Surrogate-model predictions for possibly hypothetical materials (not first-principles results):

Pm-3m HfIr3(100) on R-3m NaTlO2(10-14); ML-r2SCAN+rVV10 with HSE06 band edges (remark: this method failed a lab check); electron barrier height: -0.6 eV
Fm-3m Ca(111) deposited on P6_3/mmc MoS2(0001); ML-r2SCAN+rVV10 with HSE06 band edges (remark: this method failed a lab check); electron barrier height: 0.5 eV
Fm-3m Al(111) deposited on I-42m Cu2ZnSiTe4(001); ML-r2SCAN+rVV10 with HSE06 band edges (remark: this method failed a lab check); electron barrier height: 0.3 eV
R-3c Zr3O(0001) deposited on Cmcm NaAlF4(010); ML-r2SCAN+rVV10 with HSE06 band edges (remark: this method failed a lab check); electron barrier height: 1.7 eV
Fm-3m VH2(111) on P63/mmc WS2(0001); ML-r2SCAN+rVV10 with HSE06 band edges (remark: this method failed a lab check); electron barrier height: 0.5 eV
P2_1/m HfTe3(001) deposited on R3m InSe(0001); ML-r2SCAN+rVV10 with HSE06 band edges (remark: this method failed a lab check); electron barrier height: 0.5 eV
Fm-3m Pd(100) deposited on R-3m Ca2PI(0001); ML-r2SCAN+rVV10 with HSE06 band edges (remark: this method failed a lab check); electron barrier height: 1.5 eV
Pm-3m TbZn(100) deposited on I4_1/amd TiO2(101); ML-r2SCAN+rVV10 with HSE06 band edges (remark: this method failed a lab check; 4f levels left out); electron barrier height: 0.0 eV
Fd-3m YNi2(111) on P21/c SrNb2O6(010); ML-r2SCAN+rVV10 with HSE06 band edges (remark: this method failed a lab check); electron barrier height: 0.3 eV
P4/nmm ZrSiSe(001) on P3121 AlPO4(0001); ML-r2SCAN+rVV10 with HSE06 band edges (remark: this method failed a lab check); electron barrier height: 3.6 eV
P63/mmc Zr(0001) on Fm-3m K2Te(111); ML-r2SCAN+rVV10 with HSE06 band edges (remark: this method failed a lab check); electron barrier height: 0.1 eV
C2/m TaAs2(10-1) deposited on I-42m Cu2ZnSiTe4(001); ML-r2SCAN+rVV10 with HSE06 band edges (remark: this method failed a lab check); electron barrier height: 0.7 eV
P6_3/mmc Hf(10-11) deposited on P-4m2 Ga2AsP(100) [zincblende (110)]; ML-r2SCAN+rVV10 with HSE06 band edges (remark: this method failed a lab check); electron barrier height: 0.9 eV
Fm-3m Ag(100) deposited on 6H SiC(0001)B; ML-r2SCAN+rVV10 with HSE06 band edges (remark: this method failed a lab check); electron barrier height: 1.4 eV
Fm-3m Ag(100) on I4/m CsAgO(110); ML-r2SCAN+rVV10 with HSE06 band edges (remark: this method failed a lab check); electron barrier height: 0.8 eV
P4/mbm Hf3Ge2(110) deposited on P2_1/c As2Se3(010); ML-r2SCAN+rVV10 with HSE06 band edges (remark: this method failed a lab check); electron barrier height: 1.2 eV